A fitted model's guesses for possibly hypothetical materials (not first-principles results):

a (01-12)-oriented trigonal Mn2Al9PdPt6 surface (P-3m1) was studied in an ML model of the study of adsorption in HSE06 (starting from r2SCAN's structures), where its energy of adsorption of CO from the Heyd–Scuseria–Ernzerhof (HSE06) functional equals -1.07 eV.
a (10-14)-oriented rhombohedral La3ZrN4 surface (R-3m) was studied in an ML model of the study of adsorption in HSE06+D4 (starting from r2SCAN's structures), where its HSE06+D4 adsorption energy of oxygen equals -1.13 eV.
Within ML-RPBE, a (130)-oriented orthorhombic Ti4BeC2 surface (Cmcm) is found to have an energy of oxygen adsorption with the revised Perdew–Burke–Ernzerhof (RPBE) functional of -2.91 eV.
Within ML-RPBE, a (017)-oriented orthorhombic Cu3Ag2Au3 surface (Immm) is found to have a *OH adsorption energy ΔE from RPBE of 0.48 eV.
Within ML-RPBE, a (010)-oriented monoclinic Rh8O5(AlO4)(AlO3)3 surface (Cm) is found to have an energy of hydrogen adsorption with the revised Perdew–Burke–Ernzerhof (RPBE) functional of -0.99 eV.
Within ML-r2SCAN meta-GGA, the (010) surface of HgCd2Te3 (Cmc21) is found to have a meta-GGA (r2SCAN) adsorption energy for *O of 2.10 eV.
a (111)-oriented triclinic Ti7TaN8 surface (P-1) was studied in ML-RPBE, where its *OH adsorption energy ΔE from RPBE equals -1.31 eV.
Within ML-RPBE, a (111)-oriented cubic Nb3NiAl2N surface (Fd-3m) is found to have an energy of nitrogen adsorption with the revised Perdew–Burke–Ernzerhof (RPBE) functional of -2.08 eV.